Surrogate-model predictions

P3121 BaZnO2(01-12) on Immm RbO(001) by ML-estimated r²SCAN+rVV10 → W_sep 0.4 J m-2
1T-PtTe2(0001) deposited on anti-Ruddlesden–Popper Ca4Bi2O(001) by ML-estimated r²SCAN+rVV10 (remark: this method failed a lab check: work of separation) → W_sep 0.5 J m-2
Nb(110) bonded to fluorite-type NiSi2(111) by ML-estimated r²SCAN+rVV10 (remark: this method has passed no lab check, and failed one on pairs that react) → W_sep 3.6 J m-2
rhombohedral HgIn(10-14) deposited on trigonal Sb2Te(0001) by ML-estimated r²SCAN+rVV10 → W_sep 0.6 J m-2
Pnma Pt2Ge3(100) on R3m NiS(11-20) by ML-estimated r²SCAN+rVV10 → W_sep 1.7 J m-2
P-62m Pd2Si(11-21) on R-3m PdCoO2(0001) by ML-estimated r²SCAN+rVV10 → W_sep 4.5 J m-2
Fd-3m Ge(100) on I-42m Cu2CdSnTe4(001) by ML-estimated r²SCAN+rVV10 → W_sep 1 J m-2
D03 Fe3Si(110) deposited on tetragonal Cu2ZnGeSe4(101) by ML-estimated r²SCAN+rVV10 (remark: this method failed a lab check: work of separation) → W_sep 2.1 J m-2
cubic LiI(110) deposited on SiO2(100) (P41212) by ML-estimated r²SCAN+rVV10 → W_sep 1.2 J m-2
bcc Mo(110) deposited on α-Ta(100) by ML-estimated r²SCAN+rVV10 → W_sep 4.8 J m-2
cubic MgAg(110) deposited on monoclinic HfTe3(001) by ML-estimated r²SCAN+rVV10 → W_sep 1 J m-2
tetragonal Nb5Si3(110) deposited on hexagonal LiPd(10-10) by ML-estimated r²SCAN+rVV10 → W_sep 3.5 J m-2
orthorhombic CrB(111) deposited on tetragonal ZnCN2(100) by ML-estimated r²SCAN+rVV10 (remark: this method failed a lab check: work of separation) → W_sep 0.8 J m-2
P-3m1 Nd2O2S(0001) on P63/mmc BN(0001) by ML-estimated r²SCAN+rVV10 → W_sep 0.3 J m-2
β-Ta2N(0001) deposited on orthorhombic Ag3Sn(100) by ML-estimated r²SCAN+rVV10 → W_sep 3.5 J m-2
Li(110) bonded to cubic perovskite-type KMgF3(110) by ML-estimated r²SCAN+rVV10 (remark: this method failed a lab check: a work of adhesion's change between two substrates) → W_sep 0.7 J m-2